Surrogate-model predictions

tetragonal VNi3(001) on hexagonal Nb3S4(11-20) by surrogate r2SCAN+rVV10 -> separation work 2.22 J/m²
α-Ta(110) on cubic ZrO2(111) by surrogate r2SCAN+rVV10 (remark: this method failed a lab check: work of separation) -> separation work 2.21 J/m²
orthorhombic BaPd(010) on tetragonal ZrAl3(001) by surrogate r2SCAN+rVV10 -> separation work 1.26 J/m²
bcc Nb(111) on hexagonal Hf5Si3(0001) by surrogate r2SCAN+rVV10 -> separation work 4.87 J/m²
Pm-3n Mo3Ga(111) on P63mc InN(0001)A by surrogate r2SCAN+rVV10 (remark: this method failed a lab check: work of separation) -> separation work 4.12 J/m²
scheelite-type CaZnF4(001) on cubic BN(100) by surrogate r2SCAN+rVV10 -> separation work 2.72 J/m²
monoclinic BiVO4(010) on tetragonal ZrO2(001) by surrogate r2SCAN+rVV10 -> separation work 2.12 J/m²
I4/mmm TiAl3(101) on R3m NiS(02-21) by surrogate r2SCAN+rVV10 -> separation work 3.16 J/m²
CrB-type TaB(001) on tetragonal CuGaTe2(103) by surrogate r2SCAN+rVV10 (remark: this method failed a lab check: work of separation) -> separation work 2.24 J/m²
cubic ThN(111) on hexagonal VP(10-10) by surrogate r2SCAN+rVV10 -> separation work 2.89 J/m²
monoclinic Bi2In4S9(100) on orthorhombic Sb2Se3(101) by surrogate r2SCAN+rVV10 -> separation work 0.28 J/m²
hexagonal WN(0001) on L12 Ni3Si(110) by surrogate r2SCAN+rVV10 -> separation work 6.16 J/m²
tetragonal GeO2(100) on tetragonal ZrO2(001) by surrogate r2SCAN+rVV10 -> separation work 0.61 J/m²
cubic SiC2N4(100) on B1 NaI(100) by surrogate r2SCAN+rVV10 -> separation work 0.35 J/m²
R-3m As(0001) on Fm-3m YH2(111) by surrogate r2SCAN+rVV10 -> separation work 0.98 J/m²
Im-3m Li(111) on Fm-3m BaF2(111) by surrogate r2SCAN+rVV10 (remark: this method failed a lab check: work of separation) -> separation work 0.7 J/m²